Predictions of a model fitted to DFT.

C14H6CrO6S (P-1) was studied in ML-HSE06, where its predicted energy band gap equals 3.07 eV.

Within ML-HSE06, monoclinic Zn2PuBr8 (C2/m, monoclinic) is found to have a predicted energy band gap of 1.89 eV.

Within ML-HSE06, Gd3Y3Ga3Bi5Au6 (R3c) is found to have a predicted energy band gap of 0.11 eV.

triclinic Rb2Y4Mo7O32 (P-1, triclinic) was studied in ML-HSE06, where its predicted energy band gap equals 4.12 eV.